Ba2ZnGe2O7 in P-421m, Ba migration by the interstitial mechanism, charge: 2, path: the easiest by ML-r²SCAN+U on a learned potential's paths → migration barrier 0.6 eV
RbKS in Pnma, S migration by the interstitial mechanism, path: the easiest by ML-HSE06 on a learned potential's paths → migration barrier 0.6 eV
WMo2AlC2 in No. 194, Al diffusing interstitially, path: the easiest by ML-r²SCAN on a learned potential's paths → migration barrier 0.3 eV
TlRh5S8 in P-1, Tl migration by the interstitial mechanism, charge: 1, path: the easiest by ML-r²SCAN on a learned potential's paths → migration barrier 0.5 eV
V2AsPb in No. 194, vanadium vacancy (Va_V) diffusion, path: the easiest by ML-r²SCAN on a learned potential's paths → migration barrier 1.7 eV
Sm3ReO7 in No. 38, Sm vacancy (Va_Sm) diffusion, ion charge: 3, path: the easiest by ML-HSE06 on a learned potential's paths → migration barrier 2.0 eV
Ta6CrFe5 in No. 65, Fe vacancy (Va_Fe) diffusion, path: the easiest by ML-r²SCAN on a learned potential's paths → migration barrier 1.9 eV
CoBiS in No. 198, S diffusing interstitially, path: the easiest by ML-r²SCAN on a learned potential's paths → migration barrier 0.8 eV
C6H6N10O10 in No. 14, O vacancy (Va_O) diffusion, ion charge: -2, path: the easiest by ML-r²SCAN on a learned potential's paths → migration barrier 0.9 eV
Hf2TcSeO8 in No. 2, O vacancy (Va_O) diffusion, ion charge: -2, path: the easiest by ML-HSE06 on a learned potential's paths → migration barrier 0.9 eV
La2PN in No. 13, N vacancy (Va_N) diffusion, ion charge: -3, path: the easiest by ML-r²SCAN on a learned potential's paths → migration barrier 1.5 eV
Ra8HfZr7O24 in No. 139, Zr vacancy (Va_Zr) diffusion, ion charge: 3, path: the easiest by ML-r²SCAN on a learned potential's paths → migration barrier 3.6 eV
MgHg12Se4S9 in Cm, Hg migration by the vacancy mechanism, charge: 2, path: the easiest by ML-HSE06 on a learned potential's paths → migration barrier 0.7 eV
Sc3Al2Ga3O12 in No. 2, Ga vacancy (Va_Ga) diffusion, ion charge: 2, path: the easiest by ML-r²SCAN on a learned potential's paths → migration barrier 1.6 eV
GeBi4Te7 in No. 164, Ge vacancy (Va_Ge) diffusion, ion charge: 2, path: the easiest by ML-r²SCAN+rVV10 on a learned potential's paths → migration barrier 1.7 eV
Ba2OS in No. 122, O diffusing interstitially, path: the easiest by ML-r²SCAN on a learned potential's paths → migration barrier 0.7 eV
SrAgScSe3 in No. 12, Sc vacancy (Va_Sc) diffusion, ion charge: 1, path: the easiest by ML-r²SCAN+rVV10 on a learned potential's paths → migration barrier 1.5 eV
Mg2Ni3P in R-3m, Ni migration by the vacancy mechanism, path: the easiest by ML-r²SCAN on a learned potential's paths → migration barrier 1.4 eV
In2Ga7Sb7S24 in Immm, Ga migration by the vacancy mechanism, charge: 3, path: the easiest by ML-HSE06 on a learned potential's paths → migration barrier 1.3 eV
Fe7Ge5 in No. 12, Fe vacancy (Va_Fe) diffusion, path: the easiest by ML-r²SCAN on a learned potential's paths → migration barrier 1.2 eV
Li2CdSiS4 in No. 31, Li diffusing interstitially, ion charge: 1, path: the easiest by ML-HSE06 on a learned potential's paths → migration barrier 0.4 eV
bcc Ga in No. 229, Ga vacancy (Va_Ga) diffusion, path: the easiest by ML-r²SCAN on a learned potential's paths → migration barrier 0.2 eV
MgSc3In2GeB2Pt5 in No. 99, B vacancy (Va_B) diffusion, path: the easiest by ML-r²SCAN on a learned potential's paths → migration barrier 2.2 eV
W5Mo3 in No. 140, W vacancy (Va_W) diffusion, path: the easiest by ML-r²SCAN on a learned potential's paths → migration barrier 1.9 eV
MgWO4 in P21/c, Mg migration by the vacancy mechanism, charge: 1, path: the easiest by ML-r²SCAN on a learned potential's paths → migration barrier 1.7 eV
Rb2PtCl4 in No. 123, Rb vacancy (Va_Rb) diffusion, ion charge: 1, path: the easiest by ML-HSE06 on a learned potential's paths → migration barrier 0.5 eV
Nd2O2Te in No. 139, Nd vacancy (Va_Nd) diffusion, ion charge: 3, path: the easiest by ML-r²SCAN on a learned potential's paths → migration barrier 2.7 eV
AgBS2 in Cc, Ag migration by the interstitial mechanism, charge: 1, path: the easiest by ML-HSE06 on a learned potential's paths → migration barrier 0.2 eV
KLaTbAuO4 in No. 131, O vacancy (Va_O) diffusion, ion charge: -2, path: the easiest by ML-HSE06 on a learned potential's paths → migration barrier 0.7 eV
Mg2SiC2 in Cc, C migration by the vacancy mechanism, path: the easiest by ML-HSE06 on a learned potential's paths → migration barrier 2.1 eV
Hf2V3Mn in No. 166, Hf diffusing interstitially, path: the easiest by ML-r²SCAN on a learned potential's paths → migration barrier 0.6 eV
CdZn3Te4 in No. 215, Cd diffusing interstitially, ion charge: 2, path: the easiest by ML-HSE06 on a learned potential's paths → migration barrier 0.5 eV